{"compound": "Rb2BeSiS4", "space_group": "C2/c", "method": "ML-r2SCAN", "modulus of rigidity [GPa]": 14.4}
{"compound": "SrPd2P2", "space_group": "I4/mmm", "system": "Pd_P + P_Pd antisite pair, charge: 0", "method": "ML-r2SCAN", "antisite pair formation energy (nearby sites) [eV]": 1.73}
{"compound": "DyBO3", "space_group": "Pnma", "method": "ML-r2SCAN0", "ε(0)": 11.1}
{"compound": "Y6Al2B", "space_group": "Fm-3m", "system": "neutral V_B defect, B-rich", "method": "ML-r2SCAN", "energy of formation [eV]": 0.97}
{"compound": "SrIn2SnO6", "space_group": "P-1", "method": "ML-r2SCANh", "remark": "without LO-TO splitting", "highest Γ-point phonon frequency [cm⁻¹]": 643}
{"compound": "CuSr(SO4)2", "space_group": "P2", "method": "ML-HSE06", "electronic contribution to the dielectric constant": 2.67}
{"compound": "amorphous 75.6SiO2·20.7GeO2·3.6B2O3", "method": "ML-r2SCAN", "remark": "a learned potential made the glass", "static relative permittivity ε_r": 4.07}
{"compound": "La2Te4O11", "space_group": "C2/c", "method": "ML-r2SCAN", "ε(0)": 21.1}
{"compound": "Na2In(HF2)S2", "space_group": "C2221", "method": "ML-HSE06", "estimated E_gap [eV]": 2.85}
{"compound": "ZrCa2Ag4", "space_group": "Immm", "system": "interstitial silver diffusion, path: the easiest", "method": "ML-r2SCAN on a learned potential's paths", "migration energy [eV]": 0.19}
{"compound": "4H-SiC (000-1)–YB12 interface", "method": "ML-r2SCAN with HSE06 band edges", "remark": "this method failed a lab check", "n-type barrier height [eV]": 1.99}
{"compound": "Nd4YTbTa2N8(20-1) slab", "space_group": "C2", "method": "ML-r2SCAN", "CO adsorption energy using the regularized-restored SCAN (r²SCAN) functional [eV]": -1.42}
{"compound": "P63/mmc WS2 (0001) on Pnma P2O5 (100)", "method": "ML-r2SCAN+rVV10", "remark": "this method failed a lab check", "work per unit area to separate the interface into two free surfaces [J m⁻²]": 0.16}
{"compound": "Li2CaHgAl6Si6O24", "space_group": "P-3", "method": "ML-r2SCAN", "formation energy [eV/atom]": -2.96}
{"compound": "Zr2CoFe6", "space_group": "Cmce", "system": "(001) surface", "method": "ML-BEEF-vdW, on RPBE's structures", "adsorption energy ΔE_ads of CH3 calculated with the BEEF-vdW functional [eV]": 0.18}
{"compound": "β-Al0.5Ga1.5O3–β-Al0.75In0.5Ga0.75O3 heterointerface, coherently strained to (001)-oriented β-AlGaO3", "method": "an ML model of a dielectric-dependent hybrid + spin-orbit coupling", "remark": "this method failed a lab check", "electron barrier from β-Al0.5Ga1.5O3 into β-Al0.75In0.5Ga0.75O3 [eV]": -0.48}
{"compound": "MnPd3(111) slab", "space_group": "Pm-3m", "method": "ML-r2SCAN", "E_vac − E_F [eV]": 4.75}
{"compound": "3C-SiC (110)–Zr5Si3 interface", "method": "ML-r2SCAN", "areal energy density of the interface [J m⁻²]": 2.10}
{"compound": "KC3O2N4H3", "space_group": "P-1", "method": "ML-r2SCAN and r2SCAN+rVV10", "electronic contribution to the dielectric constant": 2.55}
{"compound": "CdZn2(PO4)2", "space_group": "P-1", "system": "(001) surface, from the bulk band edges", "method": "ML-r2SCAN", "E_vac − E_VBM [eV]": 7.75}
{"compound": "nordenskiöldine (CaSn(BO3)2)", "system": "Al_i defect, optimal growth conditions for forming the defect", "method": "ML-r2SCAN with HSE06 band edges", "remark": "further charges may be stable", "midgap formation energy [eV]": 3.01}
{"compound": "P4/mmm TaRu (110) on Pna21 MgSiN2 (010)", "method": "ML-r2SCAN+rVV10", "remark": "this method failed a lab check", "work per unit area to separate the interface into two free surfaces [J m⁻²]": 2.91}
{"compound": "Cr2SnP2Se6", "space_group": "C2", "method": "ML-r2SCAN+rVV10", "bulk modulus B_0 [GPa]": 34.5}
{"compound": "V2C on CdZnTe2(001)", "method": "ML-r2SCAN", "areal energy density of the interface [J m⁻²]": 1.53}
{"compound": "La5Se2NS4", "space_group": "C2/m", "system": "Se_N defect", "method": "ML-r2SCAN with HSE06 band edges", "remark": "further charges may be stable", "donor level (+1/0) above E_v [eV]": 1.95}
{"compound": "LiSnP", "space_group": "P63mc", "system": "(10-10) surface", "method": "ML-r2SCAN+rVV10", "E_vac − E_VBM [eV]": 3.88}
{"compound": "YAl3Ge2", "space_group": "C2/m", "method": "ML-r2SCAN", "formation energy [eV/atom]": -0.33}
{"compound": "Ba2CaIr(102) slab", "space_group": "Amm2", "method": "ML-r2SCAN", "γ_surf [J m⁻²]": 0.36}
{"compound": "Ba3Pt2S(10-1) slab", "space_group": "P1", "method": "ML-r2SCAN", "E_vac − E_VBM [eV]": 2.93}
{"compound": "P6/mmm YGa2 (10-11)/I-42d CdSnAs2 (110) Schottky contact", "method": "ML-r2SCAN+rVV10 with HSE06 band edges", "remark": "this method failed a lab check", "n-type barrier height [eV]": -0.43}
{"compound": "Zr6CoZn", "space_group": "I4/mmm", "method": "ML-r2SCAN", "bulk modulus B_0 [GPa]": 102}
{"compound": "Na2Al2Co2Cl9F3", "space_group": "P21/c", "method": "ML-r2SCAN+U", "hole eff. mass [m₀]": 10.8}